| compound | functional | remark | predicted Tauc gap [eV] |
|---|---|---|---|
| amorphous As37Sb24Te33Si6 | ML-r²SCAN with HSE06's shift | a learned potential made the glass; this method failed a lab check | 0.60 |